Surrogate-model predictions

surrogate HSE06 run on C [Fd-3m], nearest-neighbour pair of a vacant C site and the Bi-on-C substitution finished: binding energy of the pair in charge state 0 = 10.12 eV
surrogate HSE06 run on α-Al2O3 [R-3c], Ba_Al-Y_Al complex finished: complex binding energy for total charge +2 = 0.48 eV
surrogate HSE06 run on monoclinic ZrO2, Cd on Zr's site next to Se on O's site finished: reaction energy gain for Cd_Zr(+1) + Se_O(+4) → Cd_Zr–Se_O(+5) = 1.77 eV
ML-estimated HSE06 run on rock-salt MgO, P on O's site next to P on O's site finished: binding energy of the pair in charge state -2 = 0.05 eV
ML-HSE06 run on monoclinic HfO2, S at an O site paired with a Fe interstitial finished: binding energy of the pair in charge state +3 = 0.56 eV
estimated HSE06 run on rutile SnO2, complex of a carbon atom occupying a tin site and copper substituting for tin finished: Fermi-level-dependent binding energy at the conduction band's bottom = 0.78 eV
ML-HSE06 run on Si-I, nearest-neighbour pair of a single Zn atom replacing Si and the Be_i defect finished: binding energy of the neutral pair = 2.4 eV
ML-predicted HSE06 run on zircon (ZrSiO4), Cl substituting for O as a nearest neighbour of substitutional In on the Si site finished: reaction energy gain for Cl_O(+1) + In_Si(0) → Cl_O–In_Si(+1) = 0.88 eV
surrogate HSE06 run on bulk 2H-WS2, nearest-neighbour pair of a single Fe interstitial and substitutional Re on the W site finished: equilibrium binding energy at mid-gap = 0.14 eV
ML-estimated HSE06 run on molybdenite (MoS2) [P63/mmc], Si substituting for S and O substituting for S side by side finished: equilibrium binding energy at mid-gap = 0.19 eV
estimated HSE06 run on germanium, substitutional Ga on the Ge site adjacent to Co on the Ge sublattice finished: association energy for Co_Ge(0) + Ga_Ge(-1) → Co_Ge–Ga_Ge(-1) = 0.09 eV
ML-predicted HSE06 run on β-Ga2O3 [C2/m], Be in place of one Ga atom paired with a Be atom at an interstitial site finished: E_B (neutral) = 4.55 eV